Rough figures, taken from calculations and perturbed at random

| Formula | Space group | Case | Theory | Remark | Result |
|---|---|---|---|---|---|
| 4H-SiC | - | nearest-neighbour pair of a vacancy on the C sublattice and substitutional Si on the C site | approximate HSE06 | Si_C–v_C(-2) can rearrange into a lower defect; Si_C–v_C can rearrange into a lower defect | equilibrium binding energy at the conduction band's bottom 1.07 eV |
| In0.5Ga0.5As, with In and Ga in alternate (001) planes (the real alloy is mostly random) | - | Te replacing an As atom beside a Te atom occupying an As site | approximate HSE06 | - | neutral complex dissociation energy -0.47 eV |
| HfZrO4 | Pc | N on O's site next to Sr on Hf's site, an ordered alloy | approximate HSE06 | the host may rearrange around N_O–Sr_Hf(+6); N_O–Sr_Hf(+6) may not be converged; the host may rearrange around N_O(+7); N_O(+7) may not be converged; the host may rearrange around Sr_Hf(+2) | binding energy (positive if they attract) (Fermi level at the host's own trapped hole's level) 0.49 eV |
| zinc-blende SiGe | - | one F atom in an interstitial position and the B-on-Si substitution on neighbouring sites, an ordered alloy | approximate HSE06 | B_Si–F_i can rearrange into a lower defect; B_Si(-1) can rearrange into a lower defect; F_i can rearrange into a lower defect | defect-pair binding energy for B_Si(-1) + F_i(-1) → B_Si–F_i(-2) -0.28 eV |
| HfO2 | Pca21 | Y in place of one Hf atom beside Ti substituting for Hf | approximate HSE06 | - | charge-neutral pair binding energy 0.52 eV |
| wurtzite ZnO | - | nearest-neighbor pair of substitutional Mg on the Zn sublattice and Mg replacing a Zn atom | approximate HSE06 | - | Fermi-level-dependent binding energy at mid-gap 0.05 eV |
| cubic Y2O3 | Ia-3 | Si_Y-V_O complex | approximate HSE06 | - | binding energy of the -1 complex 1.01 eV |
| wurtzite BeO | P63mc | empty O lattice site immediately neighbouring the B-on-Be substitution | approximate HSE06 | B_Be–v_O can rearrange into a lower defect | fixed-charge binding energy for B_Be(+1) + v_O(0) → B_Be–v_O(+1) 0.02 eV |
| wurtzite AlN | - | extra N atom between lattice sites and substitutional Ga on the Al site side by side | approximate HSE06 | - | pair binding energy (Ga_Al(0) + N_i(-1) → Ga_Al–N_i(-1)) -0.29 eV |
| diamond | - | 1NN complex of S occupying one C site with Si substituting for C | approximate HSE06 | - | binding energy of the complex formed via S_C(+1) + Si_C(0) → S_C–Si_C(+1) -0.66 eV |
| silicon | - | P on Si's site next to interstitial Si | approximate HSE06 | P_Si–Si_i(0) has rearranged away from the named sites | binding energy (positive if they attract) (P_Si(+1) + Si_i(-1) → P_Si–Si_i(0)) 1.01 eV |
| α-quartz SiO2 | P3221 | C at a Si site next to a Cu_i interstitial | approximate HSE06 | the host may rearrange around C_Si–Cu_i(-1); C_Si–Cu_i can rearrange into a lower defect; the host may rearrange around Cu_i(-1) | binding energy for C_Si(0) + Cu_i(-1) → C_Si–Cu_i(-1) 2.26 eV |